## film of triclinic HfZrO₄ (001) [baddeleyite (001)] on hexagonal Zr₂N₂S (0001)
ML-r2SCAN+rVV10 with HSE06 band edges results
valence offset (film less substrate): -2.19 eV

## film of cubic AlAs (110) on cubic Cu₃NbS₄ (100), fit 2
ML-r2SCAN+rVV10 with HSE06 band edges results
valence offset (film less substrate): 0.50 eV

## film of orthorhombic CoAsS (010) on cubic C (111), fit 2
ML-r2SCAN+rVV10 with HSE06 band edges results
valence offset (film less substrate): 0.36 eV

## R-3m RbSmO2(10-14) on C2221 BaNb2O6(010)
ML-r2SCAN+rVV10 with HSE06 band edges results
remark: 4f levels left out
valence offset (film less substrate): 1.24 eV